These calculated values have been blurred a little, so none is exact.

For Si-site Sn at the junction of amorphous Ti0.50Si0.50 with Si (sample no. 7, layer 1, site no. 1, local environment: 3 Ti, 3 Si), the bulk-to-site segregation energy expected from approximate r²SCAN (VASP, relaxed) is about -0.43 eV.
For Ge on Ga's site next to S on O's site in β-Ga2O3 (C2/m), the approximate HSE06 metastable (+3/+2) thermodynamic transition level above the valence band edge is 1.47 eV.
Approximate HSE06 puts the Eb (positive if bound) for neutral pair from neutral constituents for a defect pair of Al substituting for Si and S substituting for O in alpha-quartz SiO2 at about 2.40 eV.
We consider Ga on Si's site next to interstitial H in zinc-blende SiGe (F-43m, an ordered alloy), for which the approximate HSE06 Eb (positive if bound) for EF = Ev + Eg/2 is about 0.67 eV.
Modelling a defect pair of Y substituting for Zr and an interstitial F atom in monoclinic ZrO2 (P21/c, no. 14) (remark: Y_Zr–F_i can rearrange into a lower defect; F_i can rearrange into a lower defect) with approximate HSE06, one finds that the Eb (positive if bound) for Y_Zr′ + F_i′ -> (Y_Zr–F_i)′′ is about -0.02 eV.
The short answer is that the approximate r²SCAN+rVV10 work of separation for a monoclinic ScAl3N4(010) [wurtzite (11-20)]/tetragonal NiSi3P4(101) junction is about 1.5 J/m^2.
Applied to Zn on Ga's site next to Zn on Ga's site in InGaZnO4 (P2/m, an ordered alloy), approximate PBE0 gives the (0/−1) thermodynamic transition level above the valence band edge as 1.32 eV.
We consider Zn diffusing interstitially in rhombohedral YOF (R-3m, no. 166, q=0), for which the approximate r2SCAN E_mig within the (0 0 1) plane is 0.77 eV.
Approximate HSE06 Eb (positive if bound) for neutral pair from neutral constituents for C on O's site next to a vacancy of O in alpha-quartz SiO2 (P3221) (remark: C_O–v_O(0) has rearranged away from the named sites): 0.43 eV.
For the NbOCl2 homobilayer, the work of separation expected from approximate r²SCAN+rVV10 is about 0.43 J/m^2.
Note on a defect pair of Al substituting for Sn and N substituting for O in tetragonal rutile SnO2 (remark: the host may rearrange around Al_Sn–N_O(0)): Eb (positive if bound) for neutral pair from neutral constituents with approximate HSE06 is about -0.18 eV.
Density functional theory with approximate r2SCAN puts the Eb (positive if bound) for La_Hf′ + N_O′ -> (La_Hf–N_O)′′ for a defect pair of La substituting for Hf and N substituting for O in HfZrO4 (Pc, no. 7, alloy with ordered site occupancy) at -0.2 eV.
